Formula & Space group & System & Method & Remark & Result \\
\hline
GaAs0.1875Sb0.8125/In0.1875Al0.25Ga0.5625As on AlAs(001) & - & - & ML-HSE06 with spin–orbit coupling & this method failed a lab check & electron barrier from the first layer into the second layer -0.15 eV \\
Sr2Bi2Se5 & P-3m1 & (0001) surface & ML-r²SCAN & - & valence band maximum below the vacuum level 6.42 eV \\